Machine-learning estimates, not calculations

We ran estimated r²SCAN+rVV10 on a CuAl(001) (C2/m)/TiC(100) (Fm3̄m) stack and found that its work of separation is 2.23 J/m². We ran estimated r²SCAN+rVV10 on a RbDyS₂(0001) (R3̄m)/CdS(111)A (F4̄3m) stack and found that its work of separation is 0.34 J/m². When a BN(110) (F4̄3m)/FeSi(110) (P2₁3) stack is calculated with estimated r²SCAN+rVV10, the work of separation is 1.73 J/m². We ran estimated r²SCAN+rVV10 on a HfZrO₄(001) (P2₁) [ferroelectric hafnia (100)]/MgI₂(0001) (P3̄m1) stack and found that its work of separation is 0.32 J/m². When P-6m2 GaSe(0001) on Pn-3m Ag2O(110) is calculated with estimated r²SCAN+rVV10, the work of separation is 0.63 J/m². When a TaB₂(101̄1) (P6/mmm)/Te₂SO₇(110) (Pmn2₁) stack is calculated with estimated r²SCAN+rVV10 (remark: this method failed a lab check: work of separation), the work of separation is 1.29 J/m². We ran estimated r²SCAN+rVV10 on a SrO(100) (Fm3̄m)/MgS(100) (Fm3̄m) stack and found that its work of separation is 1.11 J/m². When a Sn(101) (I4₁/amd)/TaN(100) (Fm3̄m) stack is calculated with estimated r²SCAN+rVV10, the work of separation is 1.5 J/m².